Machine-learning estimates, not calculations

With ML-r2SCAN, we obtain for Pd(i), q = 0 in Y3Al5O12 [Ia-3d] (garnet) a long-range migration barrier of 0.57 eV.

With estimated HSE06, we obtain for F replacing an O atom next to a Na_i interstitial in α-quartz GeO2 [P3121] (remark: shallow levels aren't counted) a ε(+2/0) above the valence band maximum of 3.24 eV.